Surrogate-model predictions

* C2/m NbSb2(20-1) on Fm-3m Au(111): ML-r²SCAN+rVV10 W_sep 1.6 J m⁻²
* PtIn₂(111) (Fm3̄m) grown on SrF₂(110) (Fm3̄m): ML-r²SCAN+rVV10 (remark: this method failed a lab check: work of separation) W_sep 0.6 J m⁻²